Surrogate-model predictions

Calculations on W(100) [Im-3m] covered by Nb<sub>21</sub>S<sub>8</sub>(110) [I4/m] with ML-estimated r²SCAN+rVV10 yield a work of interfacial separation of 5.76 J/m². With ML-estimated r²SCAN+rVV10, we obtain for K<sub>2</sub>HgO<sub>2</sub>(001) [I4/mmm] covered by ZrGe(010) [Pnma] (remark: this method failed a lab check: work of separation) a work of interfacial separation of 0.46 J/m².